Estimates from a network trained on simulations for materials that may not exist (not first-principles results)

When the CaZrO3/Sr0.5Pb0.5SnO3 heterojunction (substrate: KNbO3(001)) is calculated with an ML model of a dielectric-dependent hybrid + SOC (remark: this method failed a lab check), the CBM of Sr0.5Pb0.5SnO3 relative to CaZrO3 is -1.85 eV.
When β-Al1.5In0.5O3/β-AlIn0.25Ga0.75O3 on β-Ga2O3(−201) is calculated with an ML model of a dielectric-dependent hybrid + SOC (remark: this method failed a lab check), the CBM of β-AlIn0.25Ga0.75O3 relative to β-Al1.5In0.5O3 is -0.38 eV.
When the LaScO3/KNbS3 heterojunction (substrate: Ca0.5Pb0.5Zr0.5Hf0.5O3(001)) is calculated with an ML model of a dielectric-dependent hybrid + SOC (remark: this method failed a lab check), the CBM of KNbS3 relative to LaScO3 is -3.30 eV.
We ran an ML model of a dielectric-dependent hybrid + SOC on CaHfO3/BaZrO3 on LaInO3(001) (remark: this method failed a lab check) and found that its CBM of BaZrO3 relative to CaHfO3 is -1.22 eV.
We ran an ML model of a dielectric-dependent hybrid + SOC on BiInO3/Ba0.5Sr0.5TiO3 on BiSc0.25In0.75O3(001) (remark: this method failed a lab check) and found that its CBM of Ba0.5Sr0.5TiO3 relative to BiInO3 is -0.74 eV.
We ran an ML model of a dielectric-dependent hybrid + SOC on the SrTiO3/Sr0.5Pb0.5Sn0.75Ge0.25O3 heterojunction (substrate: LaGaO3(001)) (remark: this method failed a lab check) and found that its CBM of Sr0.5Pb0.5Sn0.75Ge0.25O3 relative to SrTiO3 is -0.14 eV.
When the K0.5Ag0.5TaO3/CaSnO3 heterojunction (substrate: SrSnO3(001)) is calculated with an ML model of a dielectric-dependent hybrid + SOC (remark: this method failed a lab check), the CBM of CaSnO3 relative to K0.5Ag0.5TaO3 is 0.24 eV.
When the β-AlIn0.25Ga0.75O3/β-Al1.5Ga0.5O3 heterojunction (substrate: β-Sc0.25In1.75O3(−201)) is calculated with an ML model of a dielectric-dependent hybrid + SOC (remark: this method failed a lab check), the CBM of β-Al1.5Ga0.5O3 relative to β-AlIn0.25Ga0.75O3 is 0.47 eV.
When the LaScO3/SrSnO3 heterojunction (substrate: Ba0.5Sr0.5ZrO3(001)) is calculated with an ML model of a dielectric-dependent hybrid + SOC (remark: this method failed a lab check), the CBM of SrSnO3 relative to LaScO3 is -2.69 eV.
We ran an ML model of a dielectric-dependent hybrid + SOC on the β-Al0.5Ga1.5O3/β-Al0.25In0.25Ga1.5O3 heterojunction (substrate: β-Al1.25Ga0.75O3(−201)) (remark: this method failed a lab check) and found that its CBM of β-Al0.25In0.25Ga1.5O3 relative to β-Al0.5Ga1.5O3 is -0.33 eV.
When the β-Al0.5In0.5GaO3/β-Al0.5In0.25Ga1.25O3 heterojunction (substrate: β-In0.25Ga1.75O3(−201)) is calculated with an ML model of a dielectric-dependent hybrid + SOC (remark: this method failed a lab check), the CBM of β-Al0.5In0.25Ga1.25O3 relative to β-Al0.5In0.5GaO3 is 0.10 eV.
We ran an ML model of a dielectric-dependent hybrid + SOC on the SrZr0.5Hf0.5O3/Ba0.5Ca0.5Zr0.25Hf0.75O3 heterojunction (substrate: SrTiO3(001)) (remark: this method failed a lab check) and found that its CBM of Ba0.5Ca0.5Zr0.25Hf0.75O3 relative to SrZr0.5Hf0.5O3 is -0.27 eV.